{"formula": "GaTlO2", "sg": "R-3m", "xc": "ML-r²SCAN", "bulk modulus [GPa]": 132}
{"formula": "(001)-oriented InZn5Ti6 surface", "sg": "P4/mmm", "xc": "ML-r²SCAN", "work function [eV]": 4.1}
{"formula": "(110)-oriented MoSnGeSi3 surface", "sg": "P4mm", "xc": "ML-r²SCAN", "surface energy [J/m2]": 1.2}
{"formula": "SnAl2CdSb4", "sg": "I-42m", "case": "Cd vacancy (V_Cd) diffusion, ion charge: 2, path: the easiest", "xc": "ML-HSE06 on a learned potential's paths", "migration barrier [eV]": 1.4}
{"formula": "La6Si2OC", "sg": "Fm-3m", "xc": "ML-r²SCAN", "predicted band gap [eV]": 0.0}
{"formula": "Pt3Sn(111)/barium tungstate (101)", "xc": "ML-r2SCAN+rVV10", "remark": "this method failed a lab check", "work of separation [J/m²]": 0.6}
{"formula": "barium orthovanadate (0001) with a neodymium oxide (0001) overlayer", "xc": "ML-r2SCAN+rVV10", "remark": "this method failed a lab check", "work of separation [J/m²]": 0.7}
{"formula": "Hf20FrHPo8", "sg": "P1", "xc": "ML-r2SCAN+rVV10", "formation energy [eV/atom]": -0.3}
{"formula": "glassy Si0.69Ta0.31O1.541N0.41", "xc": "an ML model of a learned potential", "density [g/cm³]": 4.0}
{"formula": "(110)-oriented AlCa2SbO6 surface", "sg": "P21/c", "xc": "ML-r²SCAN", "ionization energy [eV]": 5.3}
{"formula": "Lu4Ga2SiSn3O17", "sg": "Pnnm", "xc": "ML-r²SCAN", "electronic permittivity": 3.7}
{"formula": "Hf8TaInGa2C6Bi2", "sg": "R-3m", "xc": "ML-r2SCAN+rVV10", "predicted band gap [eV]": 0.0}
{"formula": "YRh/AlGaSb2(110) Schottky junction", "xc": "ML-r2SCAN with HSE06 band edges", "remark": "this method failed a lab check", "electron barrier [eV]": 0.3}
{"formula": "Zr3InN5", "sg": "Pbam", "xc": "ML-r²SCAN", "formation energy [eV/atom]": -1.3}
{"formula": "junction between HgxMg1−xS (x = 0.5) and Al0.875Ga0.125As0.75Sb0.25 on a (001) InAs0.625Sb0.375 substrate", "xc": "ML-HSE06 + spin-orbit coupling", "remark": "this method failed a lab check", "electron barrier from the first layer into the second [eV]": 0.7}
{"formula": "Ti3In electrode on amorphous alumina, interfacial oxygen 4.5 nm⁻²", "xc": "ML-r²SCAN", "remark": "a learned potential made the glass; this method failed a lab check", "effective work function [eV]": 3.9}